β-AlGa$_{0.75}$In$_{0.25}$O$_{3}$/β-Al$_{0.75}$In$_{0.5}$Ga$_{0.75}$O$_{3}$ interface, (010) orientation, at the in-plane lattice constant of β-Al$_{0.75}$Ga$_{1.25}$O$_{3}$ / an ML model of a dielectric-dependent hybrid+SOC (remark: this method failed a lab check) / electron barrier from the first layer into the second: -0.74 eV
SrTi$_{0.5}$Hf$_{0.5}$O$_{3}$/NaSbO$_{3}$ interface, (001) orientation, at the in-plane lattice constant of LaAl$_{0.5}$Ga$_{0.5}$O$_{3}$ / an ML model of a dielectric-dependent hybrid+SOC (remark: this method failed a lab check) / electron barrier from the first layer into the second: -1.89 eV